Surrogate-model predictions

When orthorhombic CoGe2(201) with an orthorhombic SrNbO3(100) overlayer is calculated with ML-predicted r²SCAN+rVV10, the separation work is 2.22 J m⁻².
When rhombohedral Ca2AsI(10-14) with a tetragonal BaTiO3(100) overlayer is calculated with ML-predicted r²SCAN+rVV10, the separation work is 1 J m⁻².